Learned estimates of DFT results for real and hypothetical materials (not calculations).

compound  space group  system  theory  remark  result
Cd4KP3  R-3m  Cd hopping between interstitial positions, ion charge: 3, path: the easiest  ML-r2SCAN on a learned potential's paths  -  diffusion energy barrier 0.36 eV
InPt3Y4  P4/mmm  -  ML-DFT-r2SCAN  -  bulk modulus B 100 GPa
AgReCd6  Pm-3  (321)-oriented surface  ML-DFT-r2SCAN  -  electron work function 4.02 eV
NaSnN  P63mc  interstitial Li  an ML model of the study of a defect (r2SCAN, against HSE06's band edges)  further charges may be stable  defect formation energy E_f (EF at midgap, most favorable chemical potentials) 1.57 eV
Os4H4O2Ir2  P-1  neutral Ir vacancy, Ir-rich  ML-r2SCAN+rVV10  -  defect formation enthalpy ΔHf 1.43 eV
NaGe2  Cmcm  -  ML-DFT-r2SCAN  -  modulus of rigidity (G) 22.4 GPa
ZrCu5 on an AlGaN2(0001) substrate  -  -  ML-r2SCAN with HSE06 band edges  this method failed a lab check  electron injection barrier 1.52 eV
TaPd3 on a ZnO(000-1) substrate  -  -  ML-DFT-r2SCAN  -  energy per unit interface area 0.52 J/m²